Properties predicted by machine learning for possibly hypothetical materials:

When non-crystalline Sn/Mg-doped In2O3 (12 cation % Sn and 11 cation % Mg) is calculated with ML-r2SCAN (remark: a learned potential made the glass), the εs is 15.
We ran ML-r2SCAN on non-crystalline Hf-Al-Ta-O (cation ratio Hf:Al:Ta = 61:20:19) (remark: a learned potential made the glass) and found that its εs is 17.
When amorphous Hf59Si41 oxynitride with 66% N is calculated with ML-r2SCAN (remark: a learned potential made the glass), the εs is 17.
We ran ML-r2SCAN on non-crystalline tungsten-tellurium-sulfur (25 at.% W, 23 at.% Te and 52 at.% S) (remark: a learned potential made the glass) and found that its εs is 14.